A fitted model's guesses for real and hypothetical materials

formula	space group	case	method	result
Sc3RhGa3Sn2	P-62m	-	ML-DFT-r2SCAN	r.m.s. Fermi speed 4.68 ×10⁵ m/s
monoclinic Cd₂HgTe₃(11-1)	Cc, no. 9	from the bulk band edges	ML-DFT-HSE06	conduction band minimum below the vacuum level 4.60 eV
monoclinic Pb₉K₄	P2₁/m, no. 11	-	ML-DFT-HSE06	estimated Eg^dir 0.72 eV
monoclinic Zn₂AuPd₈	C2/m, no. 12	-	ML-DFT-r2SCAN	imaginary part of the interband dielectric function at 1.5 eV 28.6
triclinic WFeF₆	P-1, no. 2	-	ML-r2SCAN+U	specific heat cv at 298 K 0.473 kJ/(kg K)
V4TaSe	P4/mmm	-	ML-DFT-r2SCAN	net spin moment 0.001 μ_B/atom
orthorhombic samarium triiodide	Cmcm, no. 63	-	ML-r2SCAN+rVV10	vibrational Helmholtz energy A_vib at 50 K 13.9 meV/atom
trigonal Ca₂H₃I(0001)	P-3m1, no. 164	from the bulk band edges	ML-DFT-r2SCAN	conduction band minimum below the vacuum level 2.80 eV
trigonal Nb₄Ca₅O₁₅	P-3c1, no. 165	-	ML-r2SCAN + spin-orbit coupling	spin-splitting parameter α of the conduction band 0.0000 eV Å
Cu3AgSn4Te3Rh3	F-43m	-	ML-DFT-r2SCAN	cohesive energy 3.87 eV/atom
tetragonal Ni₂VGe	P4₂/mmc, no. 131	-	ML-DFT-r2SCAN	DOS at EF 0.68 per eV per atom
trigonal TiNaKBr₂Cl₄	P3, no. 143	-	ML-r2SCAN+rVV10	estimated Eg^dir 2.14 eV